Estimates for ideal, clean interfaces

ML-r2SCAN+rVV10 gives Im-3m W(100) on P63/mmc Ti2AlC(0001) an ideal work of separation (W_sep) of 4.8 J/m².
ML-r2SCAN+rVV10 gives an Ac(111)/HfW₂(111) junction an ideal work of separation (W_sep) of 3.1 J/m².
ML-r2SCAN+rVV10 predicts that a V₂B₃(010)/BeSiN₂(010) junction (remark: this method failed a lab check: work of separation) has an ideal work of separation (W_sep) of 2.8 J/m².
ML-r2SCAN+rVV10 gives a HgPo(100)/Ru(0001) junction an ideal work of separation (W_sep) of 2.5 J/m².
ML-r2SCAN+rVV10 predicts that a β-Co(100)/ZrGe(010) junction has an ideal work of separation (W_sep) of 3.6 J/m².
ML-r2SCAN+rVV10 predicts that an In(001)/NdS(100) junction has an ideal work of separation (W_sep) of 0.9 J/m².
ML-r2SCAN+rVV10 gives an YH₂(110)/SrMg₂N₂(101̄1) junction (remark: this method failed a lab check: work of separation) an ideal work of separation (W_sep) of 1.4 J/m².
ML-r2SCAN+rVV10 predicts that a TiSi₂(021) (Cmcm)/YAg(110) junction has an ideal work of separation (W_sep) of 2.8 J/m².
ML-r2SCAN+rVV10 predicts that P4/mmm FePt(100) on P-3m1 CaCd2Sb2(01-11) (remark: this method failed a lab check: work of separation) has an ideal work of separation (W_sep) of 2.3 J/m².
ML-r2SCAN+rVV10 predicts that a Sc(0001)/LaScO₃(001) stack (remark: this method failed a lab check: a work of adhesion's change between two substrates) has a separation work of 2.1 J/m².
ML-r2SCAN+rVV10 gives a HfW₂(110)/CoSi₂(110) junction an ideal work of separation (W_sep) of 5.3 J/m².
ML-r2SCAN+rVV10 gives a RuAl(111)/Fe₂B(001) junction an ideal work of separation (W_sep) of 4.6 J/m².
ML-r2SCAN+rVV10 gives Ce(001) on BaSO4(100) (baryte structure) (remark: this method failed a lab check: a work of adhesion's change between two substrates) a separation work of 0.9 J/m².
ML-r2SCAN+rVV10 predicts that Pm-3m BaMoO3(110) on P63/mmc MoS2(0001) (remark: this method failed a lab check: work of separation) has an ideal work of separation (W_sep) of 0.5 J/m².
ML-r2SCAN+rVV10 gives a Mo(110)/AgScO₂(112̄0) junction (remark: this method failed a lab check: work of separation) an ideal work of separation (W_sep) of 2.2 J/m².
ML-r2SCAN+rVV10 predicts that Pm-3n W(100) on Ibam V6Si5(010) has an ideal work of separation (W_sep) of 5.4 J/m².